Properties predicted by machine learning for materials that may not exist (not calculations)

[ML-DFT-r2SCAN] TiSb/InAs(110): interfacial energy γ = 0.42 J/m2
[ML-r2SCAN+rVV10] 2L-PdS2 (remark: this method failed a lab check): work of separation = 0.400 J/m2
[ML-DFT-r2SCAN] YNb2AlCr4C4 in Cmmm: plasma frequency = 2.00 eV
[ML-DFT-r2SCAN] MgZnAg4Au4 in Cmmm: B_0 = 117 GPa
[ML-r2SCAN+rVV10 with HSE06 band edges] Al3Sc(111)/ScPO4(100): electron injection barrier = 1.71 eV
[ML-r2SCAN+rVV10] Na3BeBr5 in Pnma: hole effective mass = 3.6 m₀
[ML-r2SCAN with HSE06 band edges] LaGe on AlGaN2(000-1) (remark: this method failed a lab check): electron injection barrier = 2.16 eV
[ML-DFT-r2SCAN] Mo2C/AlN(10-10): interfacial energy γ = 2.85 J/m2
[ML-DFT-r2SCAN] Au in Fm-3m, dilute V solute: dissolution energy from the elemental solute = -0.27 eV
[ML-r2SCAN on a learned potential's paths] Y5Rh4Ge10 in P4/mbm, vacancy-mediated yttrium self-diffusion, path: the easiest: migration barrier = 2.19 eV
[ML-r2SCAN+rVV10] Ba(110) on TiO2(001) (anatase structure) (remark: this method failed a lab check): work of separation = 1.94 J/m2
[ML-r2SCAN+rVV10] monolayer PdSe2 on 1T-TaSe2: work of adhesion W_adh for rigid separation = 0.28 J/m2
[an ML model of a dielectric-dependent hybrid + SOC] junction between NaTaO3 and YGaO3, (001) orientation, at the in-plane lattice constant of SrTiO3 (remark: this method failed a lab check): valence band offset of NaTaO3 with respect to YGaO3 = -0.16 eV
[ML-r2SCAN+rVV10] C2H7ClN4S in P21/c: m_e* = 4.9 m₀
[ML-DFT-HSE06] Sc2BO in Cmcm: predicted electronic band gap = 0.00 eV
[ML-r2SCAN+rVV10] MnZnSb4Se4S4 in C2, at 300 K: k_L (no isotope scattering) = 1.12 W/mK
[ML-DFT-r2SCAN] a-Mg-Al-Si-O (cation ratio Mg:Al:Si = 77:17:6) (remark: a learned potential made the glass): predicted gap with tail states = 3.53 eV
[ML-DFT-r2SCAN] Ba3Sn2Ge4 in Cm: E_form = -0.58 eV per atom
[ML-DFT-HSE06] Mg4Te3Se in Pmm2: predicted electronic band gap = 2.88 eV
[ML-r2SCAN+rVV10 with HSE06 band edges] AgIn2PS2 in I-4m2, silver-site vacancy (remark: further charges may be stable): (-/0) defect level above the top of the valence band = 0.08 eV
[ML-DFT-HSE06] GaVMoO7 in P-1, (010) surface, from the bulk band edges: VBM depth below vacuum = 9.02 eV
[ML-r2SCAN+rVV10 with HSE06 band edges] ZnPtF6(12-32) contacted by Na(110) (remark: this method failed a lab check): electron injection barrier = 0.90 eV
[ML-HSE06 + SOC] junction between Hg0.3125Mg0.6875Se0.9375Te0.0625 and In0.5625Al0.0625Ga0.375As0.5Sb0.5, (001) orientation, at the in-plane lattice constant of GaSb (remark: this method failed a lab check): valence band offset of Hg0.3125Mg0.6875Se0.9375Te0.0625 with respect to In0.5625Al0.0625Ga0.375As0.5Sb0.5 = -1.25 eV
[ML-r2SCAN+rVV10 with HSE06 band edges] CuAu(101)/β-gallia-structured Al2O3(100): electron injection barrier = 3.12 eV
[ML-r2SCAN+rVV10] film of YGe(010) on Co2Al9(101) (remark: this method failed a lab check): work of separation = 2.22 J/m2
[ML-r2SCAN+rVV10] Th3Ni (131) in Cmcm: E_surf = 1.39 J/m2
[ML-DFT-r2SCAN] Ag2BeGeS4 in I-4: elastic shear modulus = 21.9 GPa
[ML-DFT-HSE06] V2O3(SeO4)2 in C2/c, substitutional nitrogen on the oxygen site (remark: further charges may be stable): (-/0) defect level above the top of the valence band = 2.50 eV
[ML-r2SCAN+rVV10 with HSE06 band edges] single-layer BiOI on a PdBi2 electrode (remark: this method failed a lab check): electron injection barrier = -0.48 eV
[ML-r2SCAN with HSE06's shift] a-Si-B-P-O (cation ratio Si:B:P = 77:11:12) (remark: a learned potential made the glass; this method failed a lab check): predicted Tauc gap = 8.01 eV
[ML-DFT-HSE06] luzonite-type In0.25Ga0.75N, substitutional iron on the gallium site (remark: further charges may be stable): (-/0) defect level above the top of the valence band = 2.19 eV
[ML-DFT-HSE06] NiCu4Ge2 in P42/mnm: predicted electronic band gap = 0.00 eV